Surrogate-model predictions

ML-estimated HSE06 run on ZB InP, As_In-Sn_In complex (remark: shallow levels aren't counted) finished: +2/+1 thermodynamic level (from VBM) = 0.54 eV